Machine-learning estimates, not calculations

Calculations on a SrHBr(001) (P4/nmm)/Ge4As2Te7(0001) (R-3m) stack with estimated r²SCAN+rVV10 yield a work of separation per unit area of 0.2 J m-2.

Calculations on Cd(0001) on TiO2(110) (rutile structure) with estimated r²SCAN+rVV10 (remark: this method failed a lab check: a work of adhesion's change between two substrates) yield an interface separation energy of 0.8 J m-2.

Calculations on P63/mmc Ta2GaC(0001) on Pm-3m YAg(111) with estimated r²SCAN+rVV10 yield a work of separation per unit area of 3.4 J m-2.

Calculations on Fm-3m Ir(100) on Cmcm Hf3AlN(010) with estimated r²SCAN+rVV10 yield a work of separation per unit area of 6.5 J m-2.